Within ML-HSE06, monoclinic Be₂CdGa₆Te₁₂ [Cc] is found to have an optical permittivity ε_opt of 8.6. monoclinic V₃CdC [C2/m] was studied in ML-r2SCAN, where its estimated band-gap energy equals 0.00 eV. V(Sr)⁰ in monoclinic Sr₃ZnCoO₆ [C2/c] (Sr-rich regime) was studied in ML-r2SCAN+U, where its E_form equals 8.73 eV. Within ML-r2SCAN+rVV10, the monoclinic tungsten trioxide-type WO₃ (001)/CuZn (110) interface (remark: this method failed a lab check) is found to have a work of interfacial separation per unit area of 0.74 J/m^2. Within ML-r2SCAN, monoclinic Y₆CuTe₅ [C2/m] is found to have a Drude plasma energy ħΩ_p of 2.08 eV. Within ML-HSE06 + spin-orbit coupling, InGaAs (In content 68.75%)/In₀.₄₃₇₅Ga₀.₅₆₂₅As₀.₇₅Sb₀.₂₅ on a (001) InP substrate (remark: this method failed a lab check) is found to have a valence band offset ΔEv (positive if lower in In₀.₄₃₇₅Ga₀.₅₆₂₅As₀.₇₅Sb₀.₂₅) of -0.25 eV. Within ML-r2SCAN, amorphous Si₀.₇₃Ta₀.₂₇O₁.₇₁₆N₀.₂₇₉ (remark: a learned potential made the glass) is found to have a formation energy per atom of -2.60 eV atom⁻¹. hexagonal Mn₃Ir₃SeP₂ [P6̄2m] was studied in ML-r2SCAN, where its bulk modulus B0 equals 170 GPa.